| Crystal | Space group | Functional | Mean electron effective mass [electron masses] |
|---|---|---|---|
| rhombohedral Cr2HfI6 | No. 148 | ML-r2SCAN+rVV10 | 2.48 |